Estimated by a model fitted to DFT

loellingite FeAs2(001) deposited on hexagonal MoTe2(0001) / ML-r2SCAN+rVV10 / ideal work of separation (W_sep): 0.81 J/m^2
cubic SrPd2(110) deposited on rhombohedral LaAlO3(01-12) / ML-r2SCAN+rVV10 (remark: this method failed a lab check: work of separation) / ideal work of separation (W_sep): 1.54 J/m^2
tetragonal WB(001) deposited on CrB-type TaB(111) / ML-r2SCAN+rVV10 / ideal work of separation (W_sep): 4.9 J/m^2
cubic ScAl3(100) deposited on tetragonal TaO2(100) / ML-r2SCAN+rVV10 / ideal work of separation (W_sep): 1.71 J/m^2
hexagonal WC(10-10) deposited on tetragonal CoGa3(001) / ML-r2SCAN+rVV10 / ideal work of separation (W_sep): 3.83 J/m^2
cubic SrTl(110) deposited on hexagonal BN(0001) / ML-r2SCAN+rVV10 (remark: this method failed a lab check: work of separation) / ideal work of separation (W_sep): 0.37 J/m^2
orthorhombic Ni2Ge(100) deposited on hexagonal Cd(10-10) / ML-r2SCAN+rVV10 / ideal work of separation (W_sep): 1.98 J/m^2
cubic NiAl(111) deposited on tetragonal Sr2Nb5O9(001) / ML-r2SCAN+rVV10 / ideal work of separation (W_sep): 1.64 J/m^2
P4/mmm FePd(101) on P-421m AgYTe2(100) / ML-r2SCAN+rVV10 (remark: this method failed a lab check: work of separation) / ideal work of separation (W_sep): 1.46 J/m^2
trigonal NiTe2(0001) deposited on trigonal Ag2BaS2(0001) / ML-r2SCAN+rVV10 (remark: this method failed a lab check: work of separation) / ideal work of separation (W_sep): 0.62 J/m^2
rock-salt InTe(100) deposited on tetragonal LaOF(100) / ML-r2SCAN+rVV10 (remark: this method failed a lab check: work of separation) / ideal work of separation (W_sep): 0.54 J/m^2
hexagonal Zr(10-11) deposited on orthorhombic SrGa2Te4(010) / ML-r2SCAN+rVV10 (remark: this method failed a lab check: work of separation) / ideal work of separation (W_sep): 1.65 J/m^2
monoclinic TaSb2(001) deposited on rhombohedral LaAlO3(01-12) / ML-r2SCAN+rVV10 (remark: this method failed a lab check: work of separation) / ideal work of separation (W_sep): 2.02 J/m^2
trigonal Sc2C(0001) deposited on rhombohedral NaYS2(10-14) / ML-r2SCAN+rVV10 (remark: this method failed a lab check: work of separation) / ideal work of separation (W_sep): 1.1 J/m^2
R32 Ni3S2(10-11) on Pca21 Bi2MoO6(110) / ML-r2SCAN+rVV10 (remark: this method failed a lab check: work of separation) / ideal work of separation (W_sep): 0.76 J/m^2
pyrochlore Bi2Ir2O7(111) deposited on cubic LiZn(111) / ML-r2SCAN+rVV10 / ideal work of separation (W_sep): 2.39 J/m^2
Al3Sc(111) on top of Sr-terminated SrZrO3(010) / ML-r2SCAN+rVV10 (remark: this method failed a lab check: a work of adhesion's change between two substrates) / separation work: 1.07 J/m^2
I4/mcm W5Si3(101) on P42/mnm MoO2(101) / ML-r2SCAN+rVV10 / ideal work of separation (W_sep): 3.24 J/m^2
cubic Ir(111) deposited on hexagonal Ta4AlC3(0001) / ML-r2SCAN+rVV10 / ideal work of separation (W_sep): 6.25 J/m^2
marcasite-type OsSb2(010) deposited on hexagonal SrAgP(10-10) / ML-r2SCAN+rVV10 / ideal work of separation (W_sep): 0.77 J/m^2
Zn(0001) on top of HfSiO4(101) / ML-r2SCAN+rVV10 (remark: this method failed a lab check: a work of adhesion's change between two substrates) / separation work: 0.88 J/m^2
Pm-3n Mo3Ge(111) on Fd-3m TiW(111) [bcc (111)] / ML-r2SCAN+rVV10 / ideal work of separation (W_sep): 4.71 J/m^2
orthorhombic Ir3Si4(100) deposited on hexagonal Ti(10-11) / ML-r2SCAN+rVV10 / ideal work of separation (W_sep): 4.48 J/m^2
fcc Ag(110) deposited on fcc Pt(110) / ML-r2SCAN+rVV10 / ideal work of separation (W_sep): 3.94 J/m^2